Output of a DFT surrogate for possibly hypothetical materials (not simulated directly)

Calculations on In0.4375Ga0.5625As0.9375Sb0.0625/GeSn (Sn fraction 0.125), (110) orientation, at the in-plane lattice constant of GaAs0.6875P0.3125 with ML-HSE06+SOC (remark: this method failed a lab check) yield an electron barrier from the first layer into the second of -0.04 eV. With ML-HSE06+SOC, we obtain for InGaAs (In fraction 0.8125)/InAlAs (In fraction 0.375), (001) orientation, at the in-plane lattice constant of InP (remark: this method failed a lab check) an electron barrier from the first layer into the second of 0.83 eV. Calculations on AlGaSb (Al fraction 0.625)/InGaSb (In fraction 0.375), (001) orientation, at the in-plane lattice constant of Al0.375Ga0.625Sb with ML-HSE06+SOC (remark: this method failed a lab check) yield an electron barrier from the first layer into the second of -0.60 eV. Calculations on In0.625Al0.375As0.5625P0.4375/InAs, (001) orientation, at the in-plane lattice constant of InAs with ML-HSE06+SOC (remark: this method failed a lab check) yield an electron barrier from the first layer into the second of -0.65 eV. Calculations on CdZnO (Cd fraction 0.125)/In0.0625Al0.375Ga0.5625N, (10−10) orientation, at the in-plane lattice constant of ZnO with ML-HSE06+SOC (remark: this method failed a lab check) yield an electron barrier from the first layer into the second of 0.80 eV. With ML-HSE06+SOC, we obtain for SiGe (Ge fraction 0.375)/Si0.0625Ge0.90625Sn0.03125, (110) orientation, at the in-plane lattice constant of Ge (remark: this method failed a lab check) an electron barrier from the first layer into the second of 0.19 eV. Calculations on AlGaAs (Al fraction 0.0625)/Hg0.0625Mg0.9375S0.8125Se0.1875, (001) orientation, at the in-plane lattice constant of GaAs with ML-HSE06+SOC (remark: this method failed a lab check) yield an electron barrier from the first layer into the second of 0.10 eV. With ML-HSE06+SOC, we obtain for InAlAs (In fraction 0.5)/AlSb, (001) orientation, at the in-plane lattice constant of AlSb (remark: this method failed a lab check) an electron barrier from the first layer into the second of 0.91 eV. Calculations on In0.125Ga0.875P/In0.3125Al0.6875As0.0625P0.9375 on GaAs(001) with ML-HSE06+SOC (remark: this method failed a lab check) yield an electron barrier from the first layer into the second of -0.13 eV. Calculations on SiGe (Ge fraction 0.78125)/SiGe (Ge fraction 0.59375), (001) orientation, at the in-plane lattice constant of AlAs0.6875P0.3125 with ML-HSE06+SOC (remark: this method failed a lab check) yield an electron barrier from the first layer into the second of -0.15 eV. With ML-HSE06+SOC, we obtain for CdSSe (Se fraction 0.125)/Hg0.0625Mg0.9375S0.625Se0.375, (110) orientation, at the in-plane lattice constant of ZnSe0.9375Te0.0625 (remark: this method failed a lab check) an electron barrier from the first layer into the second of 0.91 eV. With ML-HSE06+SOC, we obtain for AlAsSb (Sb fraction 0.5)/Al0.6875Ga0.3125As0.6875Sb0.3125, (001) orientation, at the in-plane lattice constant of InP (remark: this method failed a lab check) an electron barrier from the first layer into the second of 0.03 eV.